{"compound": "Sn(100) on KCl(001) (rock salt structure)", "method": "ML-r²SCAN+rVV10", "remark": "this method failed a lab check", "ideal work of separation (W_sep) [J m-2]": 0.24}